Estimates for ideal, clean interfaces

At the ML-predicted r²SCAN+rVV10 level, Cmcm Zr3AlN(001) on Pnma NiSi(111) shows a work of separation of 4.5 J/m².